These calculated values have been blurred a little, so none is exact.

Turning to a substitutional In impurity (Al or Ga site) at the Al0.25Ga0.75N/GaN(0001) interface (2.85×10¹⁴ cm⁻²), the approximate r2SCAN meta-GGA shift of the band offsets (Al0.25Ga0.75N less GaN) amounts to about -0.09 eV.
Applied to Se_Ge at the GaAs/Ge(110) heterointerface (1.46×10¹⁴ cm⁻²), approximate HSE06 hybrid DFT gives the shift of the band offsets (GaAs less Ge) as 0.42 eV.
With approximate r2SCAN meta-GGA, the shift of the band offsets (In0.25Ga0.75N less GaN) for a substitutional Mn impurity (Ga or In site) at the In0.25Ga0.75N/GaN(0001) interface (2.85×10¹⁴ cm⁻²) (remark: a nearly equal site gives another shift) is 0.11 eV.
The approximate r2SCAN meta-GGA result for the shift of the band offsets (In0.25Ga0.75N less GaN) of a substitutional Al impurity (Ga or In site) at the In0.25Ga0.75N/GaN(0001) interface (0.71×10¹⁴ cm⁻²) is 0.01 eV.
For the shift of the band offsets (Si0.75Ge0.25 less Si) for a substitutional Pb impurity (Ge or Si site) at the Si0.75Ge0.25-on-Si(110) interface (1.19×10¹⁴ cm⁻²) (remark: the alloy is an ordered stand-in), the approximate HSE06 hybrid DFT value is about -0.02 eV.
What does approximate HSE06 hybrid DFT give for the shift of the band offsets (In0.25Ga0.75N less GaN) of Sc in place of Ga or In at the interface of In0.25Ga0.75N on GaN(0001) (2.85×10¹⁴ per cm²) (remark: a nearly equal site gives another shift)? 0.1 eV.
Entry for a substitutional Sn impurity (Ge or Si site) at the Si0.5Ge0.5-on-Si(111) interface (1.95×10¹⁴ cm⁻²) (remark: the alloy is an ordered stand-in): approximate HSE06 hybrid DFT shift of the band offsets (Si0.5Ge0.5 less Si) = 0.00 eV.
